Properties predicted by machine learning for possibly hypothetical materials (not simulated directly)

compound & symmetry & functional & result \\
\hline
Mg4SnAs4 & Amm2 & ML-hybrid DFT (HSE06) & optical dielectric constant 9.9 \\
As$_{2}$BeCaP$_{2}$Si$_{2}$ & No. 5 & ML-DFT (r2SCAN) & optical dielectric constant 9.6 \\
copper tungsten sulfide (Cu$_{2}$WS$_{4}$) & No. 121 & ML-r²SCAN and r²SCAN+rVV10 & optical dielectric constant 6.29 \\
ordered Mg$_{0.6}$Hg$_{0.4}$Se & No. 44 & ML-DFT (r2SCAN) & electronic contribution to the dielectric constant from r2SCAN 6.14 \\
Sc2SnO5 & Cmcm & ML-DFT (r2SCAN) & optical dielectric constant 3.77 \\
Bi$_{6}$C$_{2}$N$_{2}$O$_{11}$Sr & No. 12 & ML-DFT (r2SCAN) & electronic contribution to the dielectric constant from r2SCAN 5.42 \\
Ba$_{3}$HfO$_{5}$ & No. 140 & ML-DFT (r2SCAN) & electronic contribution to the dielectric constant from r2SCAN 3.81 \\
BaH$_{8}$Y$_{2}$ & No. 12 & ML-DFT (r2SCAN) & optical dielectric constant 5.06 \\
F$_{20}$Fr$_{3}$Si$_{4}$Tl & No. 162 & ML-hybrid DFT (HSE06) & optical dielectric constant 2.03 \\
Al$_{2}$GaInS$_{6}$ & No. 15 & ML-hybrid DFT (HSE06) & optical dielectric constant 5.23 \\
NaDySe2 & R-3m & ML-r²SCAN and r²SCAN+rVV10 & optical dielectric constant 5.50 \\
Ag$_{6}$O$_{18}$Pb$_{2}$Te$_{5}$ & No. 15 & ML-DFT (r2SCAN) & electronic contribution to the dielectric constant from r2SCAN 5.10 \\
Mg$_{4}$OSb$_{2}$ & No. 139 & ML-DFT (r2SCAN) & electronic contribution to the dielectric constant from r2SCAN 10.0 \\
yavapaiite-type BaO$_{8}$P$_{2}$Ti & - & ML-DFT (r2SCAN) & optical dielectric constant 3.26 \\
O$_{64}$Si$_{31}$V & No. 5 & ML-DFT (r2SCAN) & electronic contribution to the dielectric constant from r2SCAN 2.46 \\
CsF$_{6}$Rb$_{2}$Y & No. 225 & ML-hybrid DFT (HSE06) & optical dielectric constant 1.95 \\
CaO$_{6}$TiZr & No. 163 & ML-DFT (r2SCAN) & optical dielectric constant 4.55 \\
Cu$_{2}$S$_{7}$ThTi$_{2}$ & No. 12 & ML-DFT (r2SCAN) & electronic contribution to the dielectric constant from r2SCAN 13.1 \\
BaCdSe$_{2}$ & No. 115 & ML-hybrid DFT (HSE06) & optical dielectric constant 5.67 \\
Nb$_{2}$O$_{8}$Sr$_{3}$ & No. 166 & ML-r²SCANh & optical dielectric constant 3.31 \\
HfO$_{6}$SbY & No. 149 & ML-hybrid DFT (HSE06) & optical dielectric constant 3.66 \\
SrP & P-62m & ML-DFT (r2SCAN) & optical dielectric constant 6.64 \\
cubic antiperovskite AsNSr$_{3}$ & - & ML-hybrid DFT (HSE06) & optical dielectric constant 7.21 \\
Mg2Zn2InSi2Ge2N9 & Pc & ML-DFT (r2SCAN) & optical dielectric constant 4.87 \\